{"compound": "BaCr18Cu6Si8Pb3S32", "space_group": "Pbcm, #57", "system": "copper vacancy, optimal growth conditions for forming the defect", "method": "ML-r2SCAN with HSE06 band edges", "remark": "further charges may be stable", "ΔHf (EF = E_VBM + Eg/2) [eV]": -0.09}
{"compound": "X1-Y2SiO5", "system": "fluorine atom occupying an oxygen lattice site, optimal growth conditions for forming the defect", "method": "ML-r2SCAN with HSE06 band edges", "remark": "further charges may be stable", "ΔHf (EF = E_VBM + Eg/2) [eV]": -0.24}
{"compound": "SnGe2Si", "space_group": "I-42d", "system": "interstitial Pd", "method": "an ML model of the study of a defect (r2SCAN, against HSE06's band edges)", "remark": "further charges may be stable", "formation energy of the defect with the Fermi level at mid-gap, under growth conditions that favour it [eV]": 1.84}
{"compound": "Zn4SnO5", "space_group": "P2_1, #4", "system": "nitrogen atom occupying an oxygen lattice site, optimal growth conditions for forming the defect", "method": "ML-r2SCAN with HSE06 band edges", "remark": "further charges may be stable", "ΔHf (EF = E_VBM + Eg/2) [eV]": 2.11}
{"compound": "Mg2SiSe4", "space_group": "Pnma", "system": "Al on Si's site, in the growth that favours it most", "method": "ML-r2SCAN with HSE06 band edges", "remark": "further charges may be stable", "ΔHf (EF = E_VBM + Eg/2) [eV]": -0.24}
{"compound": "In3AlO6", "space_group": "R-3", "system": "C on O's site, in the growth that favours it most", "method": "ML-r2SCAN with HSE06 band edges", "remark": "further charges may be stable", "ΔHf (EF = E_VBM + Eg/2) [eV]": 3.92}
{"compound": "gittinsite (CaZrSi2O7)", "system": "thulium atom occupying a calcium lattice site, optimal growth conditions for forming the defect", "method": "ML-r2SCAN with HSE06 band edges", "remark": "further charges may be stable", "ΔHf (EF = E_VBM + Eg/2) [eV]": -0.77}
{"compound": "Cd2GeSiP4", "space_group": "I-4, #82", "system": "gallium atom occupying a silicon lattice site, optimal growth conditions for forming the defect", "method": "ML-r2SCAN with HSE06 band edges", "remark": "further charges may be stable", "ΔHf (EF = E_VBM + Eg/2) [eV]": 0.08}
{"compound": "SrZn2O3", "space_group": "Immm", "system": "Li on Sr's site, in the growth that favours it most", "method": "ML-r2SCAN with HSE06 band edges", "remark": "further charges may be stable", "ΔHf (EF = E_VBM + Eg/2) [eV]": 0.64}
{"compound": "Cd2SnSe4", "space_group": "I-4, #82", "system": "aluminum atom occupying a tin lattice site, optimal growth conditions for forming the defect", "method": "ML-r2SCAN+rVV10 with HSE06 band edges", "remark": "further charges may be stable", "ΔHf (EF = E_VBM + Eg/2) [eV]": 0.47}
{"compound": "TbBi2O4Cl", "space_group": "P4/mmm", "system": "Tb on Bi's site, in the growth that favours it most", "method": "ML-r2SCAN with HSE06 band edges", "remark": "further charges may be stable", "ΔHf (EF = E_VBM + Eg/2) [eV]": 0.20}
{"compound": "SrLaAl3O7", "space_group": "Cmm2, #35", "system": "interstitial hydrogen", "method": "an ML model of the study of a defect (r2SCAN, against HSE06's band edges)", "remark": "further charges may be stable", "formation energy of the defect with the Fermi level at mid-gap, under growth conditions that favour it [eV]": 0.98}